Learned estimates of DFT results:

Calculations on tetragonal Dy2O2Te(103) on top of tetragonal MgSiAs2(110) with ML-r2SCAN+rVV10 with HSE06 band edges (remark: 4f levels left out) yield a band offset VBM(Dy2O2Te) − VBM(MgSiAs2) of -0.16 eV. With ML-r2SCAN+rVV10 with HSE06 band edges, we obtain for cubic pyrochlore Ca2Nb2O7(110) on top of anosovite-type Ta3N5(110) a band offset VBM(Ca2Nb2O7) − VBM(Ta3N5) of -0.84 eV. Calculations on I-42d CuBSe2(101) on Fm-3m BaSe(100) with ML-r2SCAN+rVV10 with HSE06 band edges yield a band offset VBM(CuBSe2) − VBM(BaSe) of 0.84 eV. With ML-r2SCAN+rVV10 with HSE06 band edges, we obtain for orthorhombic InGaN2(010) [wurtzite (10-10)] on top of tetragonal CuGaS2(101) a band offset VBM(InGaN2) − VBM(CuGaS2) of -0.57 eV. Calculations on orthorhombic Sb2S3(100) on top of tetragonal AlGaAs2(100) [zincblende (110)] with ML-r2SCAN+rVV10 with HSE06 band edges yield a band offset VBM(Sb2S3) − VBM(AlGaAs2) of -1.02 eV. With ML-r2SCAN+rVV10 with HSE06 band edges, we obtain for Fm-3m Rb2O(111) on Ia-3 Gd2O3(110) (remark: 4f levels left out) a band offset VBM(Rb2O) − VBM(Gd2O3) of 1.42 eV. With ML-r2SCAN+rVV10 with HSE06 band edges, we obtain for cubic Na2S(111) on top of tetragonal CuGaS2(101) a band offset VBM(Na2S) − VBM(CuGaS2) of -0.66 eV. With ML-r2SCAN+rVV10 with HSE06 band edges, we obtain for Fd-3m MgAl2O4(110) on Pnma GdScO3(100) (remark: 4f levels left out) a band offset VBM(MgAl2O4) − VBM(GdScO3) of -0.40 eV. Calculations on cubic BP(111)B on top of rhombohedral Al2O3(01-12) with ML-r2SCAN+rVV10 with HSE06 band edges yield a band offset VBM(BP) − VBM(Al2O3) of 4.44 eV. Calculations on cuprite Cu2O(110) on top of orthorhombic Sr2Ta2O7(010) with ML-r2SCAN+rVV10 with HSE06 band edges yield a band offset VBM(Cu2O) − VBM(Sr2Ta2O7) of 3.11 eV. Calculations on C2/m BiSe2(10-1) on Fd-3m Ge(111) with ML-r2SCAN+rVV10 with HSE06 band edges yield a band offset VBM(BiSe2) − VBM(Ge) of -0.59 eV. With ML-r2SCAN+rVV10 with HSE06 band edges, we obtain for cubic KMgF3(100) on top of cubic SrN2O6(110) a band offset VBM(KMgF3) − VBM(SrN2O6) of -0.86 eV. With ML-r2SCAN+rVV10 with HSE06 band edges, we obtain for hexagonal CuAlO2(10-10) on top of tetragonal InGaP2(112) [zincblende (110)] a band offset VBM(CuAlO2) − VBM(InGaP2) of -0.92 eV. With ML-r2SCAN+rVV10 with HSE06 band edges, we obtain for cubic CaSe(100) on top of cubic RbAu(100), coincidence cell 2 a band offset VBM(CaSe) − VBM(RbAu) of -0.92 eV. With ML-r2SCAN+rVV10 with HSE06 band edges, we obtain for orthorhombic PrScO3(001) on top of trigonal Nd2O2S(01-11) (remark: 4f levels left out) a band offset VBM(PrScO3) − VBM(Nd2O2S) of -0.95 eV. Calculations on cubic ZnTe(110) on top of cubic ZrO2(111) with ML-r2SCAN+rVV10 with HSE06 band edges yield a band offset VBM(ZnTe) − VBM(ZrO2) of 2.93 eV. With ML-r2SCAN+rVV10 with HSE06 band edges, we obtain for hexagonal MoTe2(0001) on top of hexagonal BaAgSb(10-12) a band offset VBM(MoTe2) − VBM(BaAgSb) of -1.13 eV. Calculations on trigonal MgCl2(0001) on top of cubic InP(111)B with ML-r2SCAN+rVV10 with HSE06 band edges yield a band offset VBM(MgCl2) − VBM(InP) of -4.33 eV. Calculations on P4/nmm LaOBr(001) on P4/nmm ThOTe(001) with ML-r2SCAN+rVV10 with HSE06 band edges yield a band offset VBM(LaOBr) − VBM(ThOTe) of -2.34 eV. With ML-r2SCAN+rVV10 with HSE06 band edges, we obtain for Cmc21 Sr2Nb2O7(010) on Fm-3m PbF2(110), fit 2 a band offset VBM(Sr2Nb2O7) − VBM(PbF2) of -0.17 eV. With ML-r2SCAN+rVV10 with HSE06 band edges, we obtain for C2/m BiSe2(100) on P42/mnm GeO2(110) a band offset VBM(BiSe2) − VBM(GeO2) of 2.92 eV. With ML-r2SCAN+rVV10 with HSE06 band edges, we obtain for cubic K2O(111) on top of tetragonal BaTiO3(110) a band offset VBM(K2O) − VBM(BaTiO3) of 2.55 eV. Calculations on TiO2(112) [I4_1/amd] on top of orthorhombic TiP2S6(110) with ML-r2SCAN+rVV10 with HSE06 band edges yield a band offset VBM(TiO2) − VBM(TiP2S6) of -1.62 eV. Calculations on α-NaFeO2-type KBiS2(10-14) on top of cubic CaSe(100) with ML-r2SCAN+rVV10 with HSE06 band edges yield a band offset VBM(KBiS2) − VBM(CaSe) of -0.31 eV.